Within ML-r2SCAN with spin–orbit coupling, C<sub>2</sub>H<sub>5</sub>CsN<sub>3</sub>O<sub>4</sub>PS (P-1) is found to have a valence-band spin-splitting coefficient α of 0.000 eV Å.
Within ML-r2SCAN+rVV10, the AlBa<sub>2</sub>Te<sub>5</sub>Y (100) surface (Cmc2<sub>1</sub>) is found to have a mean of the two principal surface stresses (tension positive) of 0.2 N/m.
Sr5Co2NiOsO13 (R3m) was studied in ML-r2SCAN+U, where its A^U equals 0.25.
TlCrCl2F (P4/mmm) was studied in ML-r2SCAN+U, where its energy separation to the next conduction band of the same spin equals 0.8 eV.
AlCa<sub>26</sub>Te<sub>27</sub> (Fm-3m) was studied in ML-HSEsol, where its volume per atom equals 32 A^3/atom.
Within ML-r2SCAN+rVV10, ordered Li<sub>3</sub>Sb<sub>0.5</sub>As<sub>0.5</sub> (P6<sub>3</sub>) is found to have an isochoric specific heat capacity (298 K) of 0.71 kJ/(kg K).
Cl<sub>8</sub>Ga<sub>2</sub>Sn (P2/c) was studied in ML-r2SCAN+rVV10 and HSE06, where its intensity of the strongest infrared line equals 369 km/mol.
Within ML-r2SCAN with spin–orbit coupling, Hg<sub>3</sub>LaP<sub>3</sub> (P6<sub>3</sub>/m) is found to have a conduction band spin splitting parameter α<sub>c</sub> of 0.000 eV Å.
Within ML-r2SCAN meta-GGA, Mg<sub>2</sub>Pd<sub>8</sub>Sn (R3) is found to have a volume per atom of 16 A^3/atom.
Within ML-HSE06 with spin–orbit coupling, the SnGe (Ge fraction 0.90625)/SiGe (Ge fraction 0.3125) heterojunction grown on Al<sub>0.9375</sub>Ga<sub>0.0625</sub>As(001) is found to have an estimated band gap E<sub>g</sub> of Si<sub>0.6875</sub>Ge<sub>0.3125</sub> of 0.8 eV.
Within ML-r2SCAN meta-GGA, the BPt<sub>6</sub>SiSr<sub>2</sub> (0001) surface (R-3m) is found to have a mean of the two principal surface stresses (tension positive) of 1.6 N/m.
Within ML-r2SCAN meta-GGA, Er2CTe (P63/mmc) is found to have a B/G ratio of 1.5.
Within ML-r2SCAN meta-GGA, AlCd<sub>2</sub>Ga<sub>2</sub>O<sub>8</sub>Sc (Pbca) is found to have a vibrational part of the static dielectric constant of 8.
K2ThAg2RuPb3F18 (P-1) was studied in ML-r2SCAN meta-GGA, where its estimated hydrostatic deformation potential of the lowest direct gap (dE/d ln V) equals 1.2 eV.
Within ML-r2SCAN meta-GGA, Zr2NbN3 (Immm) is found to have an interband contribution to ε<sub>2</sub> at 0.5 eV of 71.
Within ML-r2SCAN+rVV10, CrGa<sub>6</sub>H<sub>17</sub> (P4<sub>2</sub>/nmc) is found to have a phonon free energy at 50 K of 155 meV/atom.